Machine-learning estimates, not calculations

{"compound": "m-HfO2", "system": "complex formed by N in an interstitial position and Cu in an interstitial position", "method": "ML-estimated HSE", "remark": "shallow levels aren't counted", "(3+/4+) level relative to the valence band maximum [eV]": 1.49}
{"compound": "hexagonal GaN", "system": "complex formed by the Ga self-interstitial and Be in an interstitial position", "method": "estimated HSE", "remark": "shallow levels aren't counted", "(+/2+) level relative to the valence band maximum [eV]": 2.59}